Estimates for ideal, clean interfaces

I4/mcm Ta<sub>5</sub>Si<sub>3</sub> (110) on Fm-3m Pt (111) / surrogate r²SCAN+rVV10 / work of separation: 5.6 J/m²
Pm-3m ErMg (110) on Fm-3m Mg<sub>2</sub>Sn (111) / surrogate r²SCAN+rVV10 (remark: this method failed a lab check: work of separation) / work of separation: 1.42 J/m²
R-3m RbYS2(0001) on P-3m1 CaI2(0001) / surrogate r²SCAN+rVV10 / work of separation: 0.17 J/m²
Fm-3m LaS(100) on I4/m Ti5Te4(110) / surrogate r²SCAN+rVV10 / work of separation: 0.82 J/m²
P2/c LuTaO<sub>4</sub> (010) on R-3m BaGeF<sub>6</sub> (10-10) / surrogate r²SCAN+rVV10 / work of separation: 0.64 J/m²
Pm-3m PdCu<sub>3</sub> (100) on Im-3m Nb (110) / surrogate r²SCAN+rVV10 / work of separation: 4.02 J/m²
R-3m KErS<sub>2</sub> (10-14) on P4mm BaTiO<sub>3</sub> (110) / surrogate r²SCAN+rVV10 / work of separation: 0.81 J/m²
F-43m BP(110) on P42/m PdS(101) / surrogate r²SCAN+rVV10 / work of separation: 1.5 J/m²
P-3m1 Ti<sub>2</sub>O (10-10) on P4<sub>1</sub>2<sub>1</sub>2 SiO<sub>2</sub> (001) / surrogate r²SCAN+rVV10 (remark: this method failed a lab check: work of separation) / work of separation: 3.49 J/m²
Pt (111) on molybdenum disilicide-structured MoSi<sub>2</sub> (101) / surrogate r²SCAN+rVV10 (remark: this method has passed no lab check, and failed one on pairs that react) / work of separation: 4.53 J/m²
Aea2 Si<sub>2</sub>CN<sub>4</sub> (100) on P2/c ZnWO<sub>4</sub> (010) / surrogate r²SCAN+rVV10 / work of separation: 1.49 J/m²
R-3m Bi (0001) on Pm-3m YPt<sub>3</sub> (110) / surrogate r²SCAN+rVV10 / work of separation: 2.37 J/m²
P6/mmm LaGa<sub>2</sub> (10-12) on Pnma NiSi (111) / surrogate r²SCAN+rVV10 / work of separation: 2.62 J/m²
P4/mmm FePt(001) on Pnma NiGe(101) / surrogate r²SCAN+rVV10 / work of separation: 3.97 J/m²
Cmcm HfGe<sub>2</sub> (010) on I-4 Zr<sub>3</sub>Te (100) / surrogate r²SCAN+rVV10 / work of separation: 2.75 J/m²
P6<sub>3</sub>/mmc Tm (0001) on P-3m1 PtSe<sub>2</sub> (0001) / surrogate r²SCAN+rVV10 / work of separation: 2.68 J/m²
P4/mmm CoPt (100) on R-3m HgIn (01-12) / surrogate r²SCAN+rVV10 / work of separation: 2.78 J/m²
P4/mmm TiAl (001) on Fm-3m GeTe (100) / surrogate r²SCAN+rVV10 (remark: this method failed a lab check: work of separation) / work of separation: 2.88 J/m²
Fm-3m PtIn<sub>2</sub> (111) on P4/mmm MnIr (110) / surrogate r²SCAN+rVV10 / work of separation: 2.69 J/m²
Fm-3m Au(111) on P43212 ZnP2(001) / surrogate r²SCAN+rVV10 (remark: this method failed a lab check: work of separation) / work of separation: 1.25 J/m²
Fm-3m Rh (111) on Fm-3m Pt (110) / surrogate r²SCAN+rVV10 / work of separation: 4.15 J/m²
P6/mmm AlB<sub>2</sub> (10-11) on P6<sub>3</sub>mc CdS (0001)B / surrogate r²SCAN+rVV10 (remark: this method failed a lab check: work of separation) / work of separation: 1.19 J/m²
P-62m Pt2Ge(10-11) on Pmn21 AgCd2GaS4(100) / surrogate r²SCAN+rVV10 (remark: this method failed a lab check: work of separation) / work of separation: 1.46 J/m²
Pm-3m ScPd<sub>3</sub> (111) on P-3m1 SnS<sub>2</sub> (0001) / surrogate r²SCAN+rVV10 (remark: this method failed a lab check: work of separation) / work of separation: 1.46 J/m²
Fm-3m Ag (111) on Fm-3m Cu (110) / surrogate r²SCAN+rVV10 / work of separation: 2.69 J/m²
P-6m2 MoP (0001) on Pmmn RuB<sub>2</sub> (100) / surrogate r²SCAN+rVV10 / work of separation: 4.92 J/m²
Zn(0001) on Al-ended Ti2AlN(0001) (211 MAX structure) / surrogate r²SCAN+rVV10 (remark: this method has passed no lab check, and failed one on pairs that react) / work of separation: 1.56 J/m²
Pm-3m SrMg (111) on Fd-3m LiZn (111) / surrogate r²SCAN+rVV10 / work of separation: 1.3 J/m²
P4/mmm NbRu (110) on R-3m KBiS<sub>2</sub> (10-14) / surrogate r²SCAN+rVV10 (remark: this method failed a lab check: work of separation) / work of separation: 2.47 J/m²
P-6m2 WC(10-10) on Pnma Cr3C2(100) / surrogate r²SCAN+rVV10 / work of separation: 5.52 J/m²
Fd-3m Pd<sub>13</sub>Te<sub>3</sub> (111) on P-6m2 TaN (10-10) / surrogate r²SCAN+rVV10 / work of separation: 1.76 J/m²
Fm-3m GeTe (100) on R-3m Ca<sub>2</sub>AsI (10-14) / surrogate r²SCAN+rVV10 / work of separation: 0.56 J/m²